Estimates, from a fitted model

# ML-estimated relative permittivity; ML-estimated total thermal conductivity [W m⁻¹ K⁻¹]
HoIO: 11 3.09
Ca2Tb0.9Ce0.018Lu0.1NbO6.04: 28 1.98
Fe1.227In0.75P0.014O3: 16 7.6
La2PtS3O2: 18 2.69
indium gallium phosphide (In2GaP3): 12 15.1
strontium lanthanum niobium oxide (Sr2LaNbO6): 33 1.70
MnN2O4: 6.3 2.54
Ba2SmTa0.96Sb0.04Ce0.018O6.036: 37 2.27
SbF5 (C2/m, No. 12): 4.9 2.58
Sr3AlSbO3 (P6_3/mmc, No. 194): 13 2.19
silver copper titanium oxide (Ag2CuTiO4): 14 1.72
La2Mn0.99Cd0.01CoO6: 19 2.79
PrPTe: 22 1.62
Ba5SbTa3O15: 23 1.57
PbTi0.5Ir0.5O3: 100 1.88
Ba5Ge2N6: 22 1.74
Ca1.8Ba0.2SiO4 (P2_1/c, No. 14): 12 2.53
GdNbO6Ti: 31 2.37
lanthanum potassium tin selenide (LaK3SnSe5): 11 0.65
LaSr4B3O10: 11 1.48
Bi0.3Yb0.7PO4: 12 2.96
ScFe2Nb0.7Ta0.3Te6 (R3, No. 146): 25 1.22
thulium bromide (TmBr3): 6.6 1.31
Sr2MnSi2Se7: 11 0.92